At the ML-r2SCAN level, rhombohedral B$_6$BiK$_4$O$_{17}$Sc$_3$ [R$\bar{3}$] shows a static dielectric constant of 11.7. According to ML-r2SCAN, tetragonal Co$_2$NiV [P4/mmm] has a bulk modulus of 220 GPa. At the ML-r2SCAN level, a PtPb$_4$ contact on AlGaAs$_2$(001) shows an interface energy of 0.71 J/m². At the ML-r²SCAN+rVV10 level, a Cr(110)/YAlO$_3$(010) (orthorhombic perovskite type) stack (remark: this method failed a lab check) shows a work of separation of 2.72 J/m². According to ML-HSE06+D3, orthorhombic ClHNTl [Pmn2$_1$] has a formation energy of -0.37 eV per atom. According to ML-r²SCAN+rVV10, non-crystalline Si–Sr–O–N (31.8 at.% Si, 4.3 at.% Sr, 55.5 at.% O and 8.3 at.% N) (remark: a learned potential made the glass) has a density of 2.67 g/cm³. According to ML-r²SCAN+rVV10, the (100) surface of Ca2Ag3PSeS4 [P21] has a surface energy of 0.52 J/m². According to ML-r2SCAN, CsHf8Co2F6 [P-31m] has a predicted band gap of 0.00 eV.